{"formula": "Ba2Mg(BO3)2", "sg": "R-3m", "case": "La-on-Ba substitution (La_{Ba})", "xc": "ML-DFT-HSE06", "remark": "further charges may be stable", "(+1/0) charge transition level below the CBM [eV]": 1.4}
{"formula": "NiHfO3", "sg": "Pnma", "case": "interstitial O", "xc": "ML-r²SCAN with HSE06 band edges", "remark": "further charges may be stable", "(+1/0) charge transition level below the CBM [eV]": 4.1}